Crystal	Symmetry	System	Functional	Ionization energy [eV]
K4MgMo3O12	P-1, No. 2	(010)-oriented surface, from the bulk band edges	ML-HSE06	7.3
SnFeOS	P21/c, No. 14	(001)-oriented surface, from the bulk band edges	ML-HSE06	5.1
CuC4ONH7Cl	C2/m, No. 12	(010)-oriented surface, from the bulk band edges	ML-r2SCAN+rVV10	5.4
La2Si2O7	C2/m, No. 12	(010)-oriented surface, from the bulk band edges	ML-r2SCAN	4.9